Estimated by a model fitted to DFT

{"formula": "film of cubic BaMoO3(100) on tetragonal TiAl(110)", "xc": "ML-predicted r2SCAN+rVV10", "work of separation [J/m²]": 3.5}
{"formula": "film of α-Th(110) on cubic Ir(100)", "xc": "ML-predicted r2SCAN+rVV10", "work of separation [J/m²]": 5}
{"formula": "film of orthorhombic NiSi(001) on orthorhombic Al2TiO5(010)", "xc": "ML-predicted r2SCAN+rVV10", "remark": "this method failed a lab check: work of separation", "work of separation [J/m²]": 1.1}
{"formula": "film of cubic Laves phase YPt2(110) on bcc V(110)", "xc": "ML-predicted r2SCAN+rVV10", "work of separation [J/m²]": 4.5}